| Crystal | Space group | Functional | Transverse sound speed [km/s] |
|---|---|---|---|
| monoclinic CaGaPtSn | C2/m | ML-r2SCAN meta-GGA | 2.21 |